# Estimates from a network trained on simulations (not simulated directly)

formula & space group & functional & F$_{vib}$ including zero-point energy at 298 K [meV atom⁻¹] \\
\hline
CMo$_{3}$O$_{17}$Sr$_{6}$Zn$_{3}$ & #15 & ML-r²SCAN+rVV10 & 28 \\